Output of a DFT surrogate for possibly hypothetical materials

ML-r²SCAN gives the neutral v_O defect in Na3Sc2InO6 (C2/m) (O-rich conditions) an E_form of 5.50 eV.
ML-r²SCAN+rVV10 predicts that the neutral v_Cs defect in Cs3LuAs2 (Ibam) (Cs-rich conditions) has an E_form of 1.50 eV.
ML-r²SCAN predicts that the neutral v_Mo defect in molybdic oxide (R-3c) (Mo-rich conditions) has an E_form of 11.88 eV.
ML-r²SCAN predicts that the neutral v_B defect in SrNi4B8 (I4/mmm) (B-rich conditions) has an E_form of 0.66 eV.
ML-r²SCAN+rVV10 predicts that a neutral Se vacancy in BeHgSe2 (R3m) (Se-rich) has an E_form of 1.34 eV.
ML-r²SCAN predicts that the neutral v_As defect in Mg4HfAs4 (I4/m) (As-rich conditions) has an E_form of 2.69 eV.
ML-r²SCAN+rVV10 predicts that a neutral Se vacancy in LaCuSe2 (P2/m) (Se-rich) has an E_form of 3.72 eV.
ML-r²SCAN predicts that the neutral v_P defect in HfTiP (Pmn21) (P-rich conditions) has an E_form of 4.67 eV.
ML-r²SCAN gives the neutral v_Rh defect in Y10Sc5Sn15Pd6Rh5Au4 (I4/mmm) (Rh-rich conditions) an E_form of 1.35 eV.
ML-r²SCAN predicts that the neutral v_Al defect in Ti3SrAl2O (Fd-3m) (Al-rich conditions) has an E_form of 2.70 eV.
ML-r²SCAN+U predicts that the neutral v_O defect in AcTaO4 (C2/m) (O-rich conditions) has an E_form of 6.26 eV.
ML-r²SCAN gives the neutral Va_N defect in LiV2N3 (Amm2) (N-rich conditions) an E_form of 1.54 eV.
ML-r²SCAN predicts that a neutral N vacancy in Sm3TaN4 (C2/c) (N-rich) has an E_form of 3.75 eV.
ML-r²SCAN predicts that the neutral v_Tm defect in Tb2NdTm3 (C2/c) (Tm-rich conditions) has an E_form of 1.71 eV.
ML-r²SCAN predicts that a neutral S vacancy in LiSbS3 (C2/m) (S-rich) has an E_form of 0.61 eV.
ML-r²SCAN predicts that the neutral v_Pt defect in Pt2Pd6B (Fm-3m) (Pt-rich conditions) has an E_form of 0.87 eV.